{"formula": "Sc2O2S(0001)/SnO2(101) interface, lattice match 2", "xc": "ML-r2SCAN+rVV10 with HSE06 band edges", "valence-band edge of Sc2O2S above that of SnO2 [eV]": 1.6}
{"formula": "I4mm Pb2ZrTiO6(100) [perovskite (110)] on Fm-3m RbH(110), fit 3", "xc": "ML-r2SCAN+rVV10 with HSE06 band edges", "valence-band edge of Pb2ZrTiO6 above that of RbH [eV]": -0.1}
{"formula": "RbCl(110)/Sb2Se3(100) interface", "xc": "ML-r2SCAN+rVV10 with HSE06 band edges", "valence-band edge of RbCl above that of Sb2Se3 [eV]": -2.0}
{"formula": "Sr2Sn(100)/cubic GaN(110) interface", "xc": "ML-r2SCAN+rVV10 with HSE06 band edges", "valence-band edge of Sr2Sn above that of GaN [eV]": 2.1}
{"formula": "cubic HfO2(110)/InPO4(011) interface", "xc": "ML-r2SCAN+rVV10 with HSE06 band edges", "valence-band edge of HfO2 above that of InPO4 [eV]": 0.7}
{"formula": "P63/mmc LaSeF(0001) on P42/mnm ZnF2(100)", "xc": "ML-r2SCAN+rVV10 with HSE06 band edges", "valence-band edge of LaSeF above that of ZnF2 [eV]": 3.9}
{"formula": "P63/mmc MoTe2(0001) on R-3m Ba3V2O8(0001)", "xc": "ML-r2SCAN+rVV10 with HSE06 band edges", "valence-band edge of MoTe2 above that of Ba3V2O8 [eV]": 0.8}
{"formula": "K2PtS2(011)/TeO3(0001) interface, lattice match 3", "xc": "ML-r2SCAN+rVV10 with HSE06 band edges", "valence-band edge of K2PtS2 above that of TeO3 [eV]": 2.4}
{"formula": "AlInN2(100) [wurtzite (11-20)]/TiNiSn(110) interface", "xc": "ML-r2SCAN+rVV10 with HSE06 band edges", "valence-band edge of AlInN2 above that of TiNiSn [eV]": -1.5}
{"formula": "CuSbS2(001)/SrO(100) interface", "xc": "ML-r2SCAN+rVV10 with HSE06 band edges", "valence-band edge of CuSbS2 above that of SrO [eV]": 0.7}
{"formula": "I-42d CuGaS2(101) on Immm CsS(011)", "xc": "ML-r2SCAN+rVV10 with HSE06 band edges", "valence-band edge of CuGaS2 above that of CsS [eV]": -0.5}
{"formula": "Ca3SnO(100)/GeS(100) interface", "xc": "ML-r2SCAN+rVV10 with HSE06 band edges", "valence-band edge of Ca3SnO above that of GeS [eV]": 1.9}